1. ordered Mg₀.₈Zn₀.₂Se in I-4, neutral selenium vacancy (V_Se), Se-rich: ML-r²SCAN E_form 4.25 eV
2. Y₁₁Al₁₀ (111) surface in I4/mmm: ML-r²SCAN surface formation energy 1.29 J/m2
3. c-BN(001) covered by Nb₃Ga₂: ML-r²SCAN with HSE06 band edges (remark: this method failed a lab check) E_c − E_F at the interface 3.22 eV
4. Rb2TiTe5 in I4/mcm: ML-r²SCAN+D4 modulus of rigidity (G) 11.2 GPa
5. HfO2 in Pca21, V on Hf's site: ML-r²SCAN with HSE06 band edges (remark: further charges may be stable) (0/-) CTL above the VBM 2.72 eV
6. La4ScAl3Ga in P3m1: ML-r²SCAN modulus of rigidity (G) 27.5 GPa
7. Mn₂PdRh₉ in P4/mmm: ML-r²SCAN predicted bandgap 0.00 eV
8. Zr5Hg3 in P4/mmm, (111) surface: ML-r²SCAN work function φ 3.83 eV
9. Co3AlTe4 in P-43m: ML-r²SCAN modulus of rigidity (G) 23.4 GPa
10. amorphous Al86Ta14 oxide: ML-r²SCAN with HSE06's shift (remark: a learned potential made the glass; this method failed a lab check) predicted Tauc band gap 5.19 eV
11. Ni(111) bonded to MgO(001): ML-r²SCAN+rVV10 with HSE06 band edges E_c − E_F at the interface 3.54 eV
12. Pd₃S(110) on top of trigonal Si₃N₄(10-10): ML-r²SCAN+rVV10 (remark: this method failed a lab check) interfacial work of separation 2.16 J/m2
13. Ti in P6₃/mmc, dilute limit of Ru doping: ML-r²SCAN solution enthalpy referenced to the pure solute element -0.23 eV
14. Si(110) covered by EuSi₂, with interfacial P: ML-r²SCAN with HSE06 band edges (remark: this method failed a lab check) E_c − E_F at the interface 0.47 eV
15. TiV6Ge5 in P-43m, (110) surface: ML-r²SCAN work function φ 4.42 eV
16. CaIn₃Ge₄ in P2/c: ML-LDA E_f -0.16 eV atom⁻¹
17. CaGa2AlON3 in R3m: ML-r²SCAN optical dielectric constant 4.71
18. 1L MoTe₂ contacted by PdBi₂: ML-r²SCAN+rVV10 with HSE06 band edges (remark: this method failed a lab check) E_c − E_F at the interface 0.37 eV
19. Tb₆CoTe₂ in Pmc2₁: ML-r²SCAN+rVV10 plasma energy ħω_p 1.57 eV
20. a-Al–Sr–Ti–O (20.4 at.% Al, 14.6 at.% Sr, 6.7 at.% Ti and 58.4 at.% O): ML-r²SCAN+rVV10 (remark: a learned potential made the glass) modulus of elasticity 82 GPa
21. SrLaAgTe3 in Cmcm: ML-r²SCAN+rVV10 modulus of rigidity (G) 14.7 GPa
22. a-SnGe (atomic ratio Sn:Ge = 22:78): ML-r²SCAN with HSE06's shift (remark: a learned potential made the glass; this method failed a lab check) predicted Tauc band gap 0.27 eV
23. Li2ZnGeS4 in I-4, Li and Zn on each other's sites, charge: 0: ML-r²SCAN close anti-site pair energy 0.65 eV
24. Ca₆BiSc(BO₃)₆ in R-3: ML-r²SCAN+U (remark: without LO-TO splitting) ω_max(Γ) 1343 cm^-1